Calculated results with some random noise added

monoclinic HfO2 (P21/c), Al on Hf's site next to Ba on Hf's site by approximate hybrid DFT (HSE06) (remark: the host may rearrange around Al_Hf–Ba_Hf(0); the host may rearrange around Al_Hf–Ba_Hf(-1)) -> charge-state transition level (0/-) referenced to the VBM 0.78 eV
C (Fd-3m), Be on C's site next to a vacancy of C by approximate hybrid DFT (HSE06) (remark: Be_C–v_C(-3) may not be converged) -> charge-state transition level (2-/3-) referenced to the VBM 4.74 eV